K2CdP2O7 [P2_1/c], neutral vacancy on the O sublattice, O-rich limit by ML-r2SCAN -> defect formation energy 4.42 eV